{"compound": "TiV2Cr2", "space_group": "Cmcm", "method": "ML-r²SCAN", "plasma frequency [eV]": 3.91}
{"compound": "LaNi2Sn(001) surface", "space_group": "Pmmn", "method": "ML-r²SCAN", "vacuum work function [eV]": 2.42}